Estimates, from a fitted model

For each compound: ML-estimated band gap energy [eV]; ML-estimated total thermal conductivity [W/(m K)]
CaH4Cr0.8Mo0.2O6 (C2/c): 3.1, 2.0
Nd3.6Eu0.4Se3O4: 1.5, 2.1
Rb2I4.24OsCl1.76 (Fm-3m): 1.3, 0.51
Fe4Si2.8La0.2O12: 2.4, 5.7
Ga2SnGe0.85Si0.15S6: 2.2, 1.1
Tl2Ba(SeO4)2: 4.2, 1.0
S0.6Se0.4 (P1): 2.3, 1.8
Li2Zn0.2Cd0.8SiS4: 3.7, 2.4
Ba5Ga4Te4S7: 2.2, 0.8
RbYMgTe3 (Cmcm): 2.1, 1.0
Sr4NaNb3O12: 4.0, 1.7
Mg0.18Ga1.82O3: 5.1, 7.7
YbMgSbO: 1.2, 2.6
AgHg2In0.05Al0.95Te4: 0.69, 0.69
LaNbWO6: 1.6, 2.9
MoGa0.2Al1.8O6: 3.5, 5.6
K6PS5I: 3.2, 0.71
InGeSe: 1.0, 7.4
La6Ti3O14: 4.3, 3.3
As0.85Sb0.15 (Cmce): 0.28, 2.6
AsS2PO3: 3.3, 2.9
BaSi0.95C0.05N2: 4.0, 4.3
Rb3Ta2AsSe11: 1.5, 0.61
Cs2Sb4HgSe8: 1.5, 0.41
Sb1.3Bi0.7Te3 (R-3m): 0.16, 1.2
Rb2Pr4O7: 4.2, 1.4
Na2Hg3(GeSe4)2: 2.0, 0.51
BaAg2Se2: 1.6, 0.64
Ag1.97Li0.03MoP4O14: 2.6, 1.8
Al1.02Ni0.098In1.862Ga1.02P4: 2.1, 7.8
Ag2Sn(AsS3)2: 1.8, 0.54
Na3Ta2AsS11 (Cc): 2.2, 1.1